This document contains no calculations or measurements, only machine-learned estimates of what each named method would give. Some random noise has been added.

What does ML-estimated HSE06 give for the binding energy Eb for neutral pair from neutral constituents (energy released on pairing) of the Feᵢ–Sᵢ complex in diamond-cubic Ge? 0.71 eV.
In this work, the relaxed separation work (lower of the values for leaving the impurity on the film or on the substrate) for the thallium(0001)/O-terminated PtCoO2(0001) interface after the addition of 9.0 atoms/nm² of fluorine (remark: this method has passed no lab check, and failed one on pairs that react) at the ML-estimated r²SCAN+rVV10 level is 2.05 J/m2.
Q: What is the ML-estimated r²SCAN+rVV10 relaxed separation work for the osmium(0001)/tungsten trioxide (001) stack with boron at a dose of 4.6e14 cm^-2 between the layers (remark: this method failed a lab check: a work of adhesion's change between two substrates)? A: about 1.31 J/m2.
We consider ruthenium at an interstitial site next to substitutional gold in germanium, for which the ML-estimated HSE06 E_bind for neutral pair from neutral constituents (positive means attraction) is 1.61 eV.
